Surrogate-model predictions

compound  symmetry  system  theory  remark  result
4H-carborundum  P63mc  O–F defect pair (O_Si–F_C)  ML-HSE06  shallow levels aren't counted  acceptor ionization energy (0/1-) 2.38 eV
m-hafnium(IV) oxide  -  N–Be defect pair (N_i–Be_i)  ML-estimated HSE06  shallow levels aren't counted  charge-state transition level (5+/4+) referenced to the VBM 0.73 eV
alpha-quartz silicon(IV) oxide  -  Te–Sc defect pair (Te_O–Sc_Si)  estimated HSE06  shallow levels aren't counted  charge-state transition level (1+/0) referenced to the VBM 2.72 eV
monoclinic gallium sesquioxide  -  Be–B defect pair (Be_Ga–B_Ga)  estimated HSE06  shallow levels aren't counted  acceptor ionization energy (0/1-) 1.37 eV